Machine-learning estimates for possibly hypothetical materials.

crystal & space group & functional & predicted E$_g$ [eV] \\
\hline
TiCo$_4$Sn$_2$Ge$_4$ & I$\bar{4}$2m & ML-r2SCAN meta-GGA & 0.00 \\